Q: What does ML-r2SCAN+U give for BiNiNa2F7 (Imma)?
A: The elastic constant C11 is 98 GPa.

Task: estimate the ML-r2SCAN result for ReGdCa2O6 (Fm-3m).
Answer: elastic constant C11 278 GPa

Q: What does ML-r2SCAN give for Bi5Cd2As2NO17 (Fd-3m)?
A: The elastic constant C11 is 224 GPa.

Task: estimate the ML-r2SCAN result for Sn3Ti5S (P63/mcm).
Answer: elastic constant C11 233 GPa

Q: What does ML-r2SCAN give for RuSn4La (P-62m)?
A: The elastic constant C11 is 124 GPa.

Task: estimate the ML-r2SCAN result for IrPTe (P213).
Answer: elastic constant C11 365 GPa

Q: What does ML-r2SCAN give for Bi4Sb2O11 (Im-3m)?
A: The elastic constant C11 is 232 GPa.

Q: What does ML-r2SCAN give for Ni3Cu4In2Y6 (Cmmm)?
A: The elastic constant C11 is 118 GPa.

Task: estimate the ML-r2SCAN result for Y2O(WO4)2 (P-1).
Answer: elastic constant C11 219 GPa

Task: estimate the ML-r2SCAN result for PdSc2Si3 (Fmmm).
Answer: elastic constant C11 227 GPa

Q: What does ML-r2SCAN+rVV10 give for Hg2AgYCaSrO6 (P21/m)?
A: The elastic constant C11 is 124 GPa.

Q: What does ML-r2SCAN+U give for Cr2MnRuO8 (Cmmm)?
A: The elastic constant C11 is 498 GPa.

Task: estimate the ML-r2SCAN result for Ga2YLaCa2O8 (P21).
Answer: elastic constant C11 199 GPa

Q: What does ML-r2SCAN give for Al2Ni5 (P63cm)?
A: The elastic constant C11 is 317 GPa.

Task: estimate the ML-r2SCAN result for AgIr5As (P4/mmm).
Answer: elastic constant C11 391 GPa

Q: What does ML-r2SCAN give for potassium tetrafluorocuprate(II) (I4/mmm)?
A: The elastic constant C11 is 85 GPa.

Task: estimate the ML-r2SCAN result for Fr3LiIrO4 (R-3).
Answer: elastic constant C11 64 GPa

Task: estimate the ML-r2SCAN result for MnAu2Cd (Fm-3m).
Answer: elastic constant C11 120 GPa

Q: What does ML-r2SCAN give for Nb2Ge (I4/mcm)?
A: The elastic constant C11 is 306 GPa.

Task: estimate the ML-r2SCAN result for MgCo2Ge2 (Pmma).
Answer: elastic constant C11 247 GPa

Task: estimate the ML-r2SCAN result for W7RhPt8Zn48 (Pm).
Answer: elastic constant C11 219 GPa

Task: estimate the ML-r2SCAN result for PbPd2Eu2 (P4/mbm).
Answer: elastic constant C11 91 GPa

Q: What does ML-r2SCAN give for RuOsCo2Y4 (P-6)?
A: The elastic constant C11 is 144 GPa.

Task: estimate the ML-r2SCAN result for Ga3Pd2PtMg3 (P-62m).
Answer: elastic constant C11 166 GPa

Task: estimate the ML-r2SCAN result for GaPt6Y2 (C2/m).
Answer: elastic constant C11 244 GPa

Q: What does ML-r2SCAN give for Gd3Ta2PO12 (P2/c)?
A: The elastic constant C11 is 245 GPa.

Q: What does ML-r2SCAN give for MgPt4Sr2Si (P4/mmm)?
A: The elastic constant C11 is 150 GPa.

Task: estimate the ML-r2SCAN+rVV10 result for BiAu2Y2 (Cmmm).
Answer: elastic constant C11 120 GPa

Q: What does ML-r2SCAN give for GaNi3Ca3 (Cmcm)?
A: The elastic constant C11 is 101 GPa.

Q: What does ML-r2SCAN give for Sc2YCaSe4 (P2/m)?
A: The elastic constant C11 is 128 GPa.

Task: estimate the ML-r2SCAN result for SAg2Au (R3m).
Answer: elastic constant C11 110 GPa

Task: estimate the ML-r2SCAN+rVV10 result for Ga2BaSe4 (Cccm).
Answer: elastic constant C11 76 GPa